ML-r2SCAN+rVV10 predicts that BaCePdSe2Te (Cmcm) has a density of 6.5 g/cm³. ML-DFT (r2SCAN) gives KNa6Mg2Ga3F20 (P-42_1c) an electron mass (in the ab plane) of 0.6 m_e. ML-DFT (r2SCAN) gives P4O7 (P2_1/c) an isochoric specific heat at 298 K of 0.76 J/(g K). ML-DFT (r2SCAN) predicts that Y4Sb2As2AuSe8 (P-4m2) has a sunlight absorbed by an opaque piece of 54 %. ML-r2SCAN+rVV10 gives Sr3CaSn17Se23 (R-3) a hydrostatic bulk modulus of 35 GPa. ML-DFT (r2SCAN) gives K2Mg17In7Ga12 (P4/nmm) an interband ε2 (0.75 eV) of 67. ML-DFT (r2SCAN) gives V2GeC (R3m) a lowest plasma frequency of 3.5 eV. ML-DFT (r2SCAN) predicts that TbNiZn (P-62m) has a transverse sound speed of 1.9 km/s. ML-r2SCAN+U gives Ga3OsO7 (P1) a distance to the next valence band of its spin of 0.13 eV. ML-r2SCAN+rVV10 predicts that Cu2Te2Pd (P-4m2) has a transverse sound speed of 1.5 km/s. ML-DFT (r2SCAN) gives CaPt2Al10 (P4/mmm) a resistivity times mean free path along worst axis of 27 ×10⁻¹⁶ Ω m². ML-r2SCAN+U shifted to the HSE06 gap gives NiSr2Ti3(PO4)6 (R3) a refractive index at 589 nm (across c) of 1.8. ML-r2SCAN shifted to the HSE06 gap predicts that La2AuScS5 (C2/m) has a refractive index at 589 nm of 3.1. ML-DFT (r2SCAN) predicts that ZnPt3Ir2 (Cmcm) has a magnetisation of 0.03 T. ML-r2SCAN+rVV10 predicts that Sr2ZnBi6 (Pmmn) has an interband ε2 (3 eV) of 11. ML-r2SCAN+rVV10 gives amorphous 88.3SiO2–11.7La2O3 (mol%) (remark: a learned potential made the glass) a mean coordination of the cations of 4.5.